Formula  Space group  Case  Method  Remark  Result
Gd₃Ta₁₂AsO₃₆(010) surface  Cm  -  ML-r2SCAN  -  VBM depth below vacuum 6.56 eV
BaZn₃SnB₂W₂O₁₄(100) surface  P1̄  -  ML-r2SCAN  -  γ_surf 0.42 J/m^2
C₇F₅TaO₅Pb  P2₁/c  -  ML-r2SCAN+rVV10  -  electron band mass 5.9 m₀
GaAs/GaAs0.4375P0.5625 on GaAs(110)  -  -  ML-HSE06 + SOC  this method failed a lab check  valence band offset ΔEv (positive if lower in GaAs₀.₄₃₇₅P₀.₅₆₂₅) 0.18 eV
Nd2Ta3Si4  Pnma  (100) surface  ML-r2SCAN  -  vacuum work function 3.41 eV
C₁₆H₁₄B₂O₄S  I4̄  -  ML-r2SCAN+rVV10  -  hole effective mass mh* 10.0 m₀
LiTaO(SeO₃)₂(100) surface  Cmcm  from the bulk band edges  ML-r2SCAN+rVV10  -  VBM depth below vacuum 6.37 eV
rhombohedral RbNdO₂(0001)/rhombohedral BaSiF₆(112̄0) interface  -  -  ML-r2SCAN+rVV10  this method failed a lab check  ideal work of separation (W_sep) 0.18 J/m^2
Cs₂PtF₆  P3̄m1  at 300 K  ML-r2SCAN  -  lattice thermal conductivity without isotope scattering 0.94 W/m·K
Hf₃WN₆(110) surface  Cmc2₁  -  ML-r2SCAN  -  VBM depth below vacuum 5.59 eV
NiIrB  F4̄3m  -  ML-r2SCAN  -  Drude plasma energy ħΩ_p 7.53 eV
6H-SiC(0001)/VRh interface  -  -  ML-r2SCAN  -  interfacial energy γ 0.57 J/m^2
GaTl3O6  R-3  neutral O vacancy, O-rich  ML-r2SCAN  -  E_f 1.41 eV
Mg₁₆MnSn₁₅O₄₈(0001) surface  R3  -  ML-r2SCAN  -  γ_surf 1.36 J/m^2
crystalline Ti₃TaC₄ electrode on Al₂O₃, with 4.5 O/nm² at the interface  -  -  ML-r2SCAN  a learned potential made the glass  W_sep (unrelaxed) 2.59 J/m^2
PtGa₂SiS₆  P2₁2₁2  at 300 K  ML-r2SCAN+rVV10  -  lattice thermal conductivity without isotope scattering 7.8 W/m·K
SmZn₃B₂(112̄1) surface  P6/mmm  -  ML-r2SCAN  -  vacuum work function 3.71 eV
Y₈SiF₆(101) surface  P422  -  ML-r2SCAN  -  γ_surf 0.76 J/m^2
Sc₃Ga₂Al  P4/mmm  -  ML-r2SCAN  -  modulus of elasticity in shear 39.6 GPa
6H-SiC(0001̄)/TiSi interface  -  -  ML-r2SCAN  -  interfacial energy γ 1.99 J/m^2
Tl₂In₆Te₉Se₃  Cmmm  -  ML-r2SCAN  -  compression modulus 21.3 GPa
face-centered cubic Pt  -  dilute Si impurity  ML-r2SCAN  -  solution enthalpy referenced to the pure solute element -1.40 eV
Sc4SbTe3  Pm-3m  neutral Sb vacancy, Sb-rich  ML-r2SCAN+rVV10  -  E_f 3.48 eV
Ta3Fe2In3  P63/mcm  (11-20) surface  ML-r2SCAN  -  vacuum work function 4.42 eV
Ag₂In₂SeS₃  C2  zirconium-on-indium substitution  ML-HSE06  further charges may be stable  charge-state transition level (0/-1) referenced to the VBM 1.68 eV
V(110) on TiSi2(010) (C49 structure)  -  -  ML-r2SCAN+rVV10  this method failed a lab check  separation work 4.50 J/m^2
Tb₄Fe₂O₉(100) surface  P2₁/c  -  ML-r2SCAN  4f levels left out  VBM depth below vacuum 4.62 eV
Si₁₄H₁₂P₂O₈  P1̄  -  ML-r2SCAN+rVV10  -  hole effective mass mh* 1.98 m₀
Rh₂ZrSi  Cmcm  -  ML-r2SCAN  -  modulus of elasticity in shear 77 GPa
RbSnF₅  Cmcm  -  ML-r2SCAN  -  hole effective mass mh* 11.6 m₀
Pt₃Sn(111) in contact with BP(110)  -  -  ML-r2SCAN+rVV10 with HSE06 band edges  -  n-SBH 1.37 eV
K3PtIn  P-6m2  (11-20) surface  ML-r2SCAN  -  γ_surf 0.16 J/m^2